Machine-learning estimates, not calculations

compound  functional  remark  interfacial work of separation [J/m^2]
P6/mmm YSi2(10-10) on Fm-3m Ca(111)  estimated r2SCAN+rVV10  -  1.8
orthorhombic CaBr₂(010) deposited on cubic RuTe₂(110)  estimated r2SCAN+rVV10  -  0.67
orthorhombic Ir₂Si(010) deposited on cubic Nb₃Pt(110)  estimated r2SCAN+rVV10  -  5.06
Cu₃Au(111) on a Ta₂Si(112) substrate  estimated r2SCAN+rVV10  this method has passed no lab check, and failed one on pairs that react  3.24